1. Sc₃RuC₄ on an InAs(110) substrate: ML-r²SCAN with HSE06 band edges (remark: this method failed a lab check) electron barrier -0.60 eV
2. TmSbO4 (P2/c), (010) surface, from the bulk band edges: ML-r2SCAN meta-GGA (remark: 4f levels left out) ionization potential 8.23 eV
3. ordered Ge₀.₂₅Sn₀.₇₅O (R3m, #160): ML-r²SCAN+rVV10 bulk modulus 29.3 GPa
4. ordered Ba₀.₂₅Sr₀.₇₅F₂ (Pm3̄m, #221), substitutional arsenic impurity at the fluorine site (As_F), defect formation energy minimized over growth conditions: ML-r²SCAN with HSE06 band edges (remark: further charges may be stable) formation energy with Fermi level in mid gap 3.75 eV
5. Sc₂SiTe₄ (C2/m, #12): ML-r²SCAN+rVV10 electron effective mass 0.37 m_e
6. Tb₃Ta₃V₄Co₂O₂₅ (I222, #23): ML-r²SCAN+U (remark: without LO-TO splitting) highest zone-center phonon 977 cm-1
7. Zr₅Te₄(110) [I4/m] deposited on LaSe(100) [Fm3̄m]: ML-r²SCAN+rVV10 (remark: this method failed a lab check) work of separation 0.93 J/m²
8. a-Te₀.₇₂Ga₀.₁₇Ge₀.₁₁: ML-r²SCAN+rVV10 (remark: a learned potential made the glass) Young's modulus 22.7 GPa
9. Ni₅GaSe₂ (P2₁/m, #11): ML-r²SCAN+rVV10 formation energy -0.27 eV/atom
10. GeTe₂ (Pa3̄, #205), (221) face: ML-r2SCAN meta-GGA surface energy 0.10 J/m2
11. ordered Hg₀.₅Cd₀.₅S (R3m, #160): ML-r²SCAN+rVV10 (remark: without LO-TO splitting) highest zone-center phonon 284 cm-1
12. YLaPt₈B₂ (P6/mmm, #191): ML-r2SCAN meta-GGA bulk modulus 196 GPa
13. OsO2 on c-BN(110): ML-r2SCAN meta-GGA interface energy -0.37 J/m²
14. MnCoP2 (Pmc21): ML-r2SCAN meta-GGA bulk modulus 154 GPa
15. amorphous In58Zn28W10Ga4 oxide: ML-r²SCAN+rVV10 (remark: a learned potential made the glass) density 6.66 g/cm³
16. ThSiS4 (P21/c), at 300 K: ML-r²SCAN+rVV10 isotopically pure lattice thermal conductivity 1.81 W/(m K)